# Properties predicted by machine learning for materials that may not exist (not calculations)

ML-DD-RSH-CAM run on SrSb₂Te₄ [#12], Te monovacancy (remark: further charges may be stable) finished: transition level ε(0/1-) measured from the VBM = 0.8 eV